{"compound": "Hf4AlGe (hafnium aluminum germanide)", "space_group": "I422", "method": "ML-DFT-r2SCAN", "bulk modulus [GPa]": 130}
{"compound": "a-Er2Ti2O7/4H-SiC interface", "method": "ML-r²SCAN with hybrid band edges", "remark": "a learned potential made the glass; this method failed a lab check; 4f levels left out", "electron barrier [eV]": -0.19}
{"compound": "Zn dissolved in Ir at 500 K", "method": "ML-DFT-r2SCAN", "free energy of segregation to grain boundaries [eV]": -0.32}
{"compound": "amorphous Si–Te–Se (17 at.% Si, 19 at.% Te and 64 at.% Se)", "method": "ML-DFT-HSE06", "remark": "a learned potential made the glass", "estimated gap without tail states [eV]": 2.04}
{"compound": "In in Ni at 400 K", "method": "ML-DFT-r2SCAN", "free energy of segregation to grain boundaries [eV]": -0.74}
{"compound": "RuSbO4", "space_group": "P2_1/c", "method": "ML-DFT-r2SCAN", "shear modulus [GPa]": 103}
{"compound": "Al5As3Se3", "space_group": "Pmm2", "method": "ML-DFT-r2SCAN", "hole mass [m_e]": 0.85}
{"compound": "Ta6Ru5Rh intermetallic", "space_group": "C2/m", "method": "ML-DFT-r2SCAN", "plasma frequency [eV]": 3.49}
{"compound": "ordered Ga0.25Al1.75O3", "space_group": "R-3", "system": "point defect Zn_Ga", "method": "ML-DD-RSH-CAM", "remark": "further charges may be stable", "transition level above valence band (+1/0) [eV]": 1.42}
{"compound": "BiZrTaO6", "space_group": "P-31c", "system": "(10-13) surface", "method": "ML-DFT-r2SCAN", "ionization potential [eV]": 6.51}
{"compound": "hexagonal YCuO2(11-20)/cubic TiNiSn(110)", "method": "ML-r²SCAN+rVV10", "remark": "this method failed a lab check", "work of separation [J/m²]": 1.90}
{"compound": "a-HfO2/FePd interface", "method": "ML-DFT-r2SCAN", "remark": "a learned potential made the glass; this method failed a lab check", "effective work function [eV]": 4.60}
{"compound": "Ni(100)–single-layer MoSSe (S side down) interface", "method": "ML-r²SCAN+rVV10 with HSE06 band edges", "remark": "this method failed a lab check", "electron barrier [eV]": 0.68}
{"compound": "GeTh2Co3", "space_group": "Immm", "method": "ML-DFT-r2SCAN", "formation energy [eV/atom]": -0.28}
{"compound": "KBaMgGeN3", "space_group": "C2/m", "method": "ML-DFT-HSE06", "estimated band gap [eV]": 3.03}
{"compound": "rhombohedral RbYS2(10-14) with an orthorhombic W2C(101) overlayer", "method": "ML-r²SCAN+rVV10 with HSE06 band edges", "remark": "this method failed a lab check", "electron barrier [eV]": 0.64}